Surrogate-model predictions

α-quartz SiO2 [P3221], Mg on Si's site next to interstitial Na / ML-predicted DFT-HSE06 (remark: shallow levels aren't counted) / transition level above valence band (0/-1) 2.1 eV
monoclinic hafnium dioxide, F_i-La_Hf / ML-DFT-HSE06 / binding energy (positive if they attract) (La_Hf(0) + F_i(0) → La_Hf–F_i(0)) 1.79 eV